Formula & Space group & System & Functional & γ$_{surf}$ [J m⁻²] \\
\hline
hexagonal Co$_2$RuB$_3$ & P6$_3$/mmc & (21-30) surface & ML-r²SCAN & 2.52 \\
cubic Ga$_8$Bi$_3$Sb$_4$Au & Fm-3m & (1 1 0) surface & ML-r2SCAN+rVV10 & 0.58 \\
ScPdAl3 & C2/m & (001) surface & ML-PBEsol & 1.42 \\
rhombohedral HgGaAsTe & R3m & (10-17) surface & ML-r²SCAN & 0.37 \\
tetragonal ZrW$_2$Ge & I4/mmm & (0 0 1) surface & ML-PBEsol & 1.85 \\
monoclinic CuSi$_{15}$B$_8$As$_8$ & C2 & (2 2 1) surface & ML-r²SCAN & 1.33 \\
orthorhombic Sc$_6$Au$_5$Zn & Cmmm & (1 3 1) surface & ML-r²SCAN & 1.27 \\
tetragonal Sc$_2$Al$_2$VIn & P4/mmm & (1 1 0) surface & ML-PBEsol & 1.44 \\
hexagonal SrTiO$_3$ & P6$_3$/mmc & (10-13) surface & ML-r²SCAN & 1.20 \\
tetragonal V$_2$AgAl & I4/mmm & (1 1 0) surface & ML-r²SCAN & 1.79 \\
cubic PtAl$_{32}$Si$_{31}$ & P-43m & (3 1 0) surface & ML-r²SCAN & 1.21 \\
triclinic Cs$_2$TlMoSe$_2$O$_{11}$ & P-1 & (-2 1 2) surface & ML-r2SCAN+rVV10 & 0.27 \\
monoclinic CsIr$_2$S$_4$ & Pm & (0 1 0) surface & ML-r2SCAN+rVV10 & 0.45 \\
trigonal SrGeV$_2$O$_8$ & P-3 & (0001) surface & ML-r²SCAN & 0.57 \\
tetragonal MgMnCo & P4mm & (1 1 0) surface & ML-r²SCAN & 1.48 \\
orthorhombic ZnGaInGeAs$_4$ & P222 & (1 0 1) surface & ML-r²SCAN & 0.70 \\